| formula | symmetry | theory | minimum plasma energy ħω_p [eV] |
|---|---|---|---|
| Sc6NiAl2 | P-62m, No. 189 | ML-r2SCAN meta-GGA | 1.5 |
| K4Sr2Sc2Pd3Au12 | C2/m | ML-r2SCAN meta-GGA | 2.1 |
| Mg5Au4Sn | P4/mmm, No. 123 | ML-r2SCAN meta-GGA | 7.1 |
| La3FeGa2Al3 | I4mm | ML-r2SCAN meta-GGA | 1.5 |
| Hf2PdRh5 | Pbam, No. 55 | ML-r2SCAN meta-GGA | 4.7 |
| Sc4SiZr2Sb | P-6m2, No. 187 | ML-r2SCAN meta-GGA | 1.7 |
| Zr5Te4 | I4/m, No. 87 | ML-r2SCAN+rVV10 | 2.1 |
| Ca4FeSn8 | Pmm2, No. 25 | ML-r2SCAN meta-GGA | 1.8 |
| Zr3Ga2Zn3 | P-62m | ML-r2SCAN meta-GGA | 2.2 |
| CuSc6Cs4 | P4mm | ML-r2SCAN meta-GGA | 0.5 |
| CaMg2Zn9 | R-3m | ML-r2SCAN meta-GGA | 5.0 |
| Ba2In10Ir2Ru3 | P-4m2, No. 115 | ML-r2SCAN meta-GGA | 1.6 |
| Nb2Si3PPt10 | P-421c, No. 114 | ML-r2SCAN meta-GGA | 1.8 |
| Zr6Ti2Se3S9 | P-3m1, No. 164 | ML-r2SCAN meta-GGA | 0.8 |
| La2Au3Zn4Sb | P-4m2, No. 115 | ML-r2SCAN meta-GGA | 2.3 |
| Sn4Ge3PtRhW4 | P4/mmm, No. 123 | ML-r2SCAN meta-GGA | 2.2 |
| ZrPd9Al2 | P4/mmm, No. 123 | ML-r2SCAN meta-GGA | 3.0 |
| Ca2Ni4Ga3Bi | P-4m2, No. 115 | ML-r2SCAN meta-GGA | 2.8 |
| LaAgSb2 | P4/nmm, No. 129 | ML-r2SCAN+rVV10 | 1.2 |
| AgBiTe6 | P321, No. 150 | ML-r2SCAN+rVV10 | 2.2 |
| CuNi12Ir4Pt | C2/m, No. 12 | ML-r2SCAN meta-GGA | 3.2 |
| Sc2Fe4GaSn | R-3m | ML-r2SCAN meta-GGA | 2.7 |
| Hf2Ni2Ag | P-3c1, No. 165 | ML-r2SCAN meta-GGA | 3.3 |
| Sc2GeMo2Pd | C2, No. 5 | ML-r2SCAN meta-GGA | 1.9 |